Machine-learning estimates, not calculations

Calculations on the hexagonal Pt<sub>2</sub>Si<sub>3</sub>(0001)/tetragonal WSi<sub>2</sub>(110) interface with ML-r2SCAN+rVV10 yield a work of separation W<sub>sep</sub> of 3.22 J/m^2. With ML-r2SCAN+rVV10, we obtain for the interface between Ir(001) and SrMoO<sub>3</sub>(110) (cubic perovskite structure) (remark: this method has passed no lab check, and failed one on pairs that react) a work of separation W<sub>sep</sub> of 2.86 J/m^2. Calculations on Cmcm YSi(010) on Fd-3m C(111) with ML-r2SCAN+rVV10 (remark: this method failed a lab check: work of separation) yield a work of separation W<sub>sep</sub> of 3.56 J/m^2. With ML-r2SCAN+rVV10, we obtain for I4/mmm SrGa4(101) on Cmce Ga(100) a work of separation W<sub>sep</sub> of 1.34 J/m^2. With ML-r2SCAN+rVV10, we obtain for Pmmn Cu3Ge(100) on Fd-3m ZrW2(110) a work of separation W<sub>sep</sub> of 4.1 J/m^2. With ML-r2SCAN+rVV10, we obtain for the cubic C(100)/cubic PbF<sub>2</sub>(111) interface a work of separation W<sub>sep</sub> of 0.88 J/m^2. With ML-r2SCAN+rVV10, we obtain for the tetragonal Fe<sub>2</sub>B(001)/cubic Ir(100) interface a work of separation W<sub>sep</sub> of 5.73 J/m^2. Calculations on the cubic Pd<sub>13</sub>Te<sub>3</sub>(111)/hexagonal Ta<sub>2</sub>AlC(0001) interface with ML-r2SCAN+rVV10 yield a work of separation W<sub>sep</sub> of 4.6 J/m^2.